CsCl-type SmRh(100)/monoclinic Ba2Bi2O5(100) stack by ML-r2SCAN+rVV10 with HSE06 band edges (remark: this method failed a lab check; 4f levels left out) → n-type barrier height 0.48 eV
orthorhombic NiSi(111)/hexagonal SrAs(10-10) stack by ML-r2SCAN+rVV10 with HSE06 band edges (remark: this method failed a lab check) → n-type barrier height -0.01 eV
ε-Cu15Si4(100)/tetragonal BaHfN2(001) stack by ML-r2SCAN+rVV10 with HSE06 band edges (remark: this method failed a lab check) → n-type barrier height 0.71 eV
fcc Ag(111)/trigonal SrMg2As2(10-11) stack by ML-r2SCAN+rVV10 with HSE06 band edges (remark: this method failed a lab check) → n-type barrier height 0.81 eV
cubic ScAs(100)/rhombohedral Bi2Te3(0001) stack by ML-r2SCAN+rVV10 with HSE06 band edges (remark: this method failed a lab check) → n-type barrier height -0.70 eV
Pm-3m ScPt3(100) on C2/c Ta2O5(100) by ML-r2SCAN+rVV10 with HSE06 band edges (remark: this method failed a lab check) → n-type barrier height 0.72 eV
cubic HfN(100)/rhombohedral SrCN2(11-20) stack by ML-r2SCAN+rVV10 with HSE06 band edges (remark: this method failed a lab check) → n-type barrier height 0.61 eV
cubic SrMg(110)/orthorhombic As2O5(101) stack by ML-r2SCAN+rVV10 with HSE06 band edges (remark: this method failed a lab check) → n-type barrier height 0.02 eV
cubic Ni3Ge(110)/orthorhombic ScAlN2(110) [wurtzite (10-10)] stack by ML-r2SCAN+rVV10 with HSE06 band edges (remark: this method failed a lab check) → n-type barrier height 2.15 eV
tetragonal Ba2Nb5O9(001)/tetragonal AgInS2(101) stack by ML-r2SCAN+rVV10 with HSE06 band edges (remark: this method failed a lab check) → n-type barrier height 0.03 eV
kagome CoSn(10-10)/rock-salt NaI(100) stack by ML-r2SCAN+rVV10 with HSE06 band edges (remark: this method failed a lab check) → n-type barrier height 1.85 eV
orthorhombic Ag3Sn(001)/grossite CaAl4O7(110) stack by ML-r2SCAN+rVV10 with HSE06 band edges (remark: this method failed a lab check) → n-type barrier height 2.54 eV
cubic ZrN(100)/chalcopyrite ZnSnSb2(101) stack by ML-r2SCAN+rVV10 with HSE06 band edges (remark: this method failed a lab check) → n-type barrier height 0.50 eV
tetragonal Mo5Si3(100)/tetragonal Pb2ZrTiO6(110) [perovskite (100)] stack by ML-r2SCAN+rVV10 with HSE06 band edges (remark: this method failed a lab check) → n-type barrier height 0.82 eV
hexagonal SrPd5(0001)/orthorhombic Cd2GeAs4(100) stack by ML-r2SCAN+rVV10 with HSE06 band edges (remark: this method failed a lab check) → n-type barrier height 0.48 eV
MAX-phase Ti2AlN(0001)/tetragonal BaTiO3(100) stack by ML-r2SCAN+rVV10 with HSE06 band edges (remark: this method failed a lab check) → n-type barrier height 0.08 eV
δ-Ni2Si(100)/cubic CsPbCl3(100) stack, fit 3 by ML-r2SCAN+rVV10 with HSE06 band edges (remark: this method failed a lab check) → n-type barrier height 0.91 eV
tetragonal FePt(001)/cubic AlP(110) stack by ML-r2SCAN+rVV10 with HSE06 band edges (remark: this method failed a lab check) → n-type barrier height 0.67 eV
β-Mo2N(001)/tetragonal BiOF(001) stack by ML-r2SCAN+rVV10 with HSE06 band edges (remark: this method failed a lab check) → n-type barrier height 0.27 eV
cubic LaPt2(110)/orthorhombic Si2CN4(100) stack by ML-r2SCAN+rVV10 with HSE06 band edges (remark: this method failed a lab check) → n-type barrier height 2.97 eV
cubic MgPd(110)/tetragonal HfO2(001) stack, fit 3 by ML-r2SCAN+rVV10 with HSE06 band edges (remark: this method failed a lab check) → n-type barrier height 1.44 eV
rhombohedral Bi3Se4(0001)/cubic Cu3NbS4(110) stack by ML-r2SCAN+rVV10 with HSE06 band edges (remark: this method failed a lab check) → n-type barrier height 1.70 eV
cubic PtAl(100)/cubic NaF(100) stack by ML-r2SCAN+rVV10 with HSE06 band edges (remark: this method failed a lab check) → n-type barrier height 2.61 eV
fcc Au(100)/hexagonal BeO(11-20) stack by ML-r2SCAN+rVV10 with HSE06 band edges (remark: this method failed a lab check) → n-type barrier height 5.32 eV
I4/mmm In(101) on I-42d MgGeAs2(110) by ML-r2SCAN+rVV10 with HSE06 band edges (remark: this method failed a lab check) → n-type barrier height 0.78 eV
cubic YB12(110)/orthorhombic LaInO3(100) stack by ML-r2SCAN+rVV10 with HSE06 band edges (remark: this method failed a lab check) → n-type barrier height 0.90 eV
fcc Al(111)/orthorhombic Ag2O3(010) stack by ML-r2SCAN+rVV10 with HSE06 band edges (remark: this method failed a lab check) → n-type barrier height 0.30 eV
Pnma Co2Si(101) on C2/c Y2SiO5(10-1) by ML-r2SCAN+rVV10 with HSE06 band edges (remark: this method failed a lab check) → n-type barrier height 2.45 eV
cubic Co2MnSi(110)/tetragonal CaMoO4(101) stack by ML-r2SCAN+rVV10 with HSE06 band edges (remark: this method failed a lab check) → n-type barrier height 1.01 eV
CrB-type TaB(010)/cubic Ge(100) stack, fit 2 by ML-r2SCAN+rVV10 with HSE06 band edges (remark: this method failed a lab check) → n-type barrier height 0.58 eV
tetragonal Ir3Si(001)/tetragonal MgF2(100) stack by ML-r2SCAN+rVV10 with HSE06 band edges (remark: this method failed a lab check) → n-type barrier height 3.36 eV
P63/mmc Ta3AlC2(0001) on P4/nmm SnO(001) by ML-r2SCAN+rVV10 with HSE06 band edges (remark: this method failed a lab check) → n-type barrier height -0.14 eV